# Learned estimates of DFT results for materials that may not exist (not simulated directly)

Calculations on BiBaSbO6 [P312, #149] with ML-r2SCAN+U shifted to the HSE06 gap yield an optical anisotropy Δn (589 nm) of 0.072.
With ML-r2SCAN+rVV10 shifted to the HSE06 gap, we obtain for ZrCdCl6 [P-31c, #163] an optical anisotropy Δn (589 nm) of 0.036.
With ML-r2SCAN+rVV10 shifted to the HSE06 gap, we obtain for GeHfF6 [C2/m, #12] an optical anisotropy Δn (589 nm) of 0.0226.
Calculations on C8H12HgN2Te2 [C2/c, #15] with ML-r2SCAN+rVV10 shifted to the HSE06 gap yield an optical anisotropy Δn (589 nm) of 0.41.
Calculations on Tm3YH4SO3 [P-6m2, #187] with ML-r2SCAN shifted to the HSE06 gap yield an optical anisotropy Δn (589 nm) of 0.043.
Calculations on HgNa2C2S4O2 [C2/m, #12] with ML-r2SCAN shifted to the HSE06 gap yield an optical anisotropy Δn (589 nm) of 0.57.
With ML-r2SCAN+U shifted to the HSE06 gap, we obtain for VCs3Br7 [P4/mbm, #127] an optical anisotropy Δn (589 nm) of 0.115.
Calculations on Th4H14Br4N2Pb [P-1] with ML-r2SCAN shifted to the HSE06 gap + spin-orbit coupling yield an optical anisotropy Δn (589 nm) of 0.150.
With ML-r2SCAN+rVV10 shifted to the HSE06 gap, we obtain for N12H24Au3 [Fdd2, #43] an optical anisotropy Δn (589 nm) of 0.217.
Calculations on K6SnBr8 [R-3] with ML-r2SCAN+rVV10 shifted to the HSE06 gap yield an optical anisotropy Δn (589 nm) of 0.0066.
Calculations on RbFr4Br5 [Immm, #71] with ML-r2SCAN+rVV10 shifted to the HSE06 gap yield an optical anisotropy Δn (589 nm) of 0.0021.
With ML-r2SCAN shifted to the HSE06 gap, we obtain for KH5P2O8 [P21/c, #14] an optical anisotropy Δn (589 nm) of 0.038.